BaSrEu2Sn2F12 (R3) by ML-r2SCAN+U → mean electron effective mass 0.9 electron masses
monoclinic Sr2Zr2Sc2PdO11 (P2_1/c, #14) by ML-r2SCAN → mean electron effective mass 3 electron masses
InSeS (P21/c) by ML-r2SCAN → mean electron effective mass 0.4 electron masses
monoclinic CsBiCuCl6 (C2, #5) by ML-r2SCAN+rVV10 → mean electron effective mass 23 electron masses
rhombohedral Al3O3(PO4) (R3m, #160) by ML-r2SCAN → mean electron effective mass 0.5 electron masses
monoclinic BaGa4O7 (C2/c, #15) by ML-r2SCAN+U → mean electron effective mass 0.4 electron masses
trigonal Ca2Al2Se2S3 (P-3m1, #164) by ML-r2SCAN+rVV10 → mean electron effective mass 0.4 electron masses
Ba2LaZn2SbO8 (P4/mmm) by ML-r2SCAN → mean electron effective mass 0.4 electron masses
monoclinic MoAs2O7 (C2, #5) by ML-r2SCAN+U → mean electron effective mass 4 electron masses
MnTeO4 (P21/c) by ML-r2SCAN → mean electron effective mass 0.4 electron masses
monoclinic Zr3Tc3Se4S4Br2 (P2_1/c, #14) by ML-r2SCAN → mean electron effective mass 2.1 electron masses
rhombohedral La2MnNbO6 (R-3, #148) by ML-r2SCAN → mean electron effective mass 4 electron masses
trigonal strontium perrhenate (SrRe2O8) (P-3m1, #164) by ML-r2SCAN+rVV10 → mean electron effective mass 2.2 electron masses
monoclinic Ce2AsH3 (C2/m, #12) by ML-r2SCAN → mean electron effective mass 1.4 electron masses
monoclinic KCa3AuI9Cl3 (Cc, #9) by ML-r2SCAN+rVV10 → mean electron effective mass 1.5 electron masses
KSO3Cl (P21/c) by ML-r2SCAN → mean electron effective mass 1.7 electron masses
tetragonal KMgSb (P4/nmm, #129) by ML-r2SCAN+rVV10 → mean electron effective mass 0.3 electron masses
C12Br13NO4 (P-62m) by ML-r2SCAN+rVV10 → mean electron effective mass 4 electron masses
hexagonal InVO3 (P6_3mc, #186) by ML-r2SCAN+U → mean electron effective mass 1.5 electron masses
CaMnOS (P63mc) by ML-r2SCAN → mean electron effective mass 1.8 electron masses
hexagonal gallium(III) sulfide (Ga2S3) (P6_3mc, #186), carriers: both by ML-HSE06 with spin-orbit coupling where it matters, over all directions → mean electron effective mass 0.3 electron masses
ScTa3O9 (R3m) by ML-r2SCAN → mean electron effective mass 1.7 electron masses
tetragonal Cs4Ni3F10 (I4/mmm, #139) by ML-r2SCAN → mean electron effective mass 8 electron masses
Mn3NbO8 (Cc) by ML-r2SCAN+U → mean electron effective mass 4 electron masses
triclinic TlV3Sn3H7N3O11 (P-1, #2) by ML-r2SCAN+rVV10 → mean electron effective mass 6 electron masses
orthorhombic Ba2UAl2Cl6O14 (Pbca, #61) by ML-r2SCAN → mean electron effective mass 36 electron masses
C13H14Cl2N4OZn (P2/c) by ML-r2SCAN+rVV10 → mean electron effective mass 6 electron masses
SrTeO3·H2O (P21/c) by ML-r2SCAN → mean electron effective mass 1.9 electron masses
triclinic Co3HClO3 (P-1, #2) by ML-r2SCAN+rVV10 → mean electron effective mass 12 electron masses
triclinic CsSbBrF3 (P-1, #2) by ML-r2SCAN → mean electron effective mass 1.3 electron masses
TlHgBrCl2 (P21/m) by ML-r2SCAN+rVV10 → mean electron effective mass 0.8 electron masses
MgTiSnO2(TaO4)2 (P-1) by ML-r2SCAN+rVV10, without spin-orbit coupling, over all directions → mean electron effective mass 2.4 electron masses